Estimates from a network trained on simulations for possibly hypothetical materials (not simulated directly):

## Mn₂Fe₂NiSb₄ (No. 84)
ML-HSE06 hybrid DFT results
estimated bandgap: 0.00 eV